InU3O10 in P-1, #2; ML-r2SCAN+U (remark: without LO-TO splitting); highest optical phonon frequency at Γ 825 cm-1
Ba3Al2Co3Si3 in P-3m1, #164; ML-r2SCAN meta-GGA (remark: without LO-TO splitting); highest optical phonon frequency at Γ 418 cm-1
Sc3SiO in Cmcm, #63; ML-r2SCAN meta-GGA (remark: without LO-TO splitting); highest optical phonon frequency at Γ 461 cm-1
BaLa2Cr2TiO9 in Cmmm, #65; ML-r2SCAN+U (remark: without LO-TO splitting); highest optical phonon frequency at Γ 774 cm-1
SrLa4Ti4O15 in P-3c1, #165; ML-r2SCAN meta-GGA (remark: without LO-TO splitting); highest optical phonon frequency at Γ 784 cm-1
As3CoS2 in Immm; ML-r2SCAN meta-GGA (remark: without LO-TO splitting); highest optical phonon frequency at Γ 345 cm-1
BaHfOF4 in Pbcm, #57; ML-r2SCAN meta-GGA (remark: without LO-TO splitting); highest optical phonon frequency at Γ 732 cm-1
YbMn3Co3Si6 in P4/mmm, #123; ML-r2SCAN meta-GGA (remark: without LO-TO splitting); highest optical phonon frequency at Γ 466 cm-1
Na2Al2GaSi3P6 in P-1, #2; ML-r2SCAN meta-GGA (remark: without LO-TO splitting); highest optical phonon frequency at Γ 515 cm-1
Ba3BN3 in P4/mmm, #123; ML-r2SCAN meta-GGA (remark: without LO-TO splitting); highest optical phonon frequency at Γ 1653 cm-1
Ag3BiAs in Pmmn, #59; ML-r2SCAN+rVV10 (remark: without LO-TO splitting); highest optical phonon frequency at Γ 184 cm-1
Ba3ZrO5 in Pmma, #51; ML-r2SCAN+rVV10 (remark: without LO-TO splitting); highest optical phonon frequency at Γ 676 cm-1
Ca2CoPdO5 in Cmc21, #36; ML-r2SCAN+U (remark: without LO-TO splitting); highest optical phonon frequency at Γ 638 cm-1
Mg5CuO6 in C2/m, #12; ML-r2SCAN meta-GGA (remark: without LO-TO splitting); highest optical phonon frequency at Γ 592 cm-1
ScWN3 in C2/c; ML-r2SCAN meta-GGA (remark: without LO-TO splitting); highest optical phonon frequency at Γ 1003 cm-1
Bi3AlSn2Se8 in C2/m, #12; ML-r2SCAN+rVV10 (remark: without LO-TO splitting); highest optical phonon frequency at Γ 274 cm-1
lanthanum(III) telluride in C2/m, #12; ML-r2SCAN+rVV10 (remark: without LO-TO splitting); highest optical phonon frequency at Γ 149 cm-1
TiPbO4 in P-1, #2; ML-r2SCAN meta-GGA (remark: without LO-TO splitting); highest optical phonon frequency at Γ 757 cm-1
Sr2ZrO4 in I4/mmm; ML-r2SCAN meta-GGA (remark: without LO-TO splitting); highest optical phonon frequency at Γ 640 cm-1
C10H18N8S2 in C2/c, #15; ML-r2SCANh (remark: without LO-TO splitting); highest optical phonon frequency at Γ 3300 cm-1
RbCr(P2O4)2·2H2O in C2/m, #12; ML-r2SCAN+U (remark: without LO-TO splitting); highest optical phonon frequency at Γ 3063 cm-1
ScPaSe4 in R-3m, #166; ML-r2SCANh (remark: without LO-TO splitting); highest optical phonon frequency at Γ 237 cm-1
La2Ni2O7 in C2/m, #12; ML-r2SCAN+U (remark: without LO-TO splitting); highest optical phonon frequency at Γ 784 cm-1
Sr3BPS7 in Pnma; ML-r2SCAN+rVV10 (remark: without LO-TO splitting); highest optical phonon frequency at Γ 862 cm-1